According to ML-r²SCAN+rVV10, amorphous Si0.79P0.1Al0.07Ca0.04OxNy (N/(N+O) = 0.12) (remark: a learned potential made the glass) has a per-atom formation energy of -2.67 eV/atom.